Machine-learning estimates

ML-r2SCAN+rVV10 run on monoclinic Cd₆La₃₀Si₉Sb₁₀Te₅ in C2/m finished: hydrostatic bulk modulus = 56 GPa